A fitted model's guesses (not simulated directly).

ML-r²SCAN predicts that Na2Ag5Zn5 in Pmmm has a modulus of elasticity in shear of 26 GPa. ML-r2SCAN+U gives Mg3Mn4W3O16 in C2/c a modulus of elasticity in shear of 46 GPa. ML-r2SCAN+rVV10 predicts that palladium selenate in Cmcm has a modulus of elasticity in shear of 22 GPa. ML-r²SCAN predicts that Co4Ni3Cu in P-6m2 has a modulus of elasticity in shear of 92 GPa. ML-r²SCAN predicts that intermetallic SrMgPtAg in R3m has a modulus of elasticity in shear of 24 GPa. ML-r²SCAN predicts that TlInO$_{2}$ (thallium indium oxide) in R$\bar{3}$m has a modulus of elasticity in shear of 42 GPa. ML-r²SCAN gives Ti$_{4}$AlC$_{2}$ (titanium aluminum carbide) in Cmcm a modulus of elasticity in shear of 118 GPa. ML-r²SCAN predicts that NaAlSi3O8 in P-1 has a modulus of elasticity in shear of 37 GPa.